Formula; Space group; Case; Method; Remark; Result
In2CaO4; Cmcm; -; ML-hybrid DFT (HSE06); -; estimated E_g 3.26 eV
LiThO(PO4); P-1; -; ML-r2SCAN+U and HSE06; -; static dielectric constant ε_0 10.7
ZnAl2SeS3; P1; -; ML-optB86b-vdW; -; formation energy -1.01 eV/atom
Ba2Zr6N13 (001) surface; C2/m; -; ML-DFT (r2SCAN); -; specific surface energy 0.62 J m⁻²
Ba4GaTaO8; Cmmm; -; ML-DFT (r2SCAN); -; bulk modulus B 112 GPa
VW4Al; C2/m; -; ML-DFT (r2SCAN); -; estimated E_g 0.00 eV
Mg2Fe3CoP4; I4/mmm; -; ML-DFT (r2SCAN); -; bare plasma frequency ω_pl 2.87 eV
LiIrSn2 (001) surface; Cmcm; -; ML-DFT (r2SCAN); -; specific surface energy 0.87 J m⁻²
Tm2O2Te; I4/mmm; interstitial Li; an ML model of the study of a defect (r2SCAN, against HSE06's band edges); further charges may be stable; defect formation energy E_f (E_F at midgap, most favorable chemical potentials) 0.74 eV
CaAl2Sb2O7; R-3c; (01-18) surface; ML-DFT (r2SCAN); -; specific surface energy 0.91 J m⁻²
BaLuHO2; Cm; interstitial Lu; ML-r2SCAN with HSE06 band edges; further charges may be stable; (0/+) charge transition level above the VBM 4.08 eV
Ba2ZrS4(001) [I4/mmm] covered by HoTe(100) [Fm-3m]; -; -; ML-r2SCAN+rVV10; this method failed a lab check; work of separation 0.74 J m⁻²
BaSr2NiO4 (001) surface; Cmcm; from the bulk band edges; ML-DFT (r2SCAN); -; ionization potential (IP) 3.40 eV
CoPd5CuGaS2; C222; -; ML-DFT (r2SCAN); -; bulk modulus B 139 GPa
a-Hf0.8Si0.2O1.45P0.36/ML MoTe2; -; -; ML-r2SCAN with hybrid band edges; "a learned potential made the glass; this method failed a lab check"; conduction band lineup (Hf0.8Si0.2O1.45P0.36 measured from MoTe2) 1.41 eV
Al4CO4 (aluminum tetraoxycarbide); Cmc21; Mg-on-Al substitution; ML-r2SCAN with HSE06 band edges; further charges may be stable; (−/0) charge transition level above the VBM 2.51 eV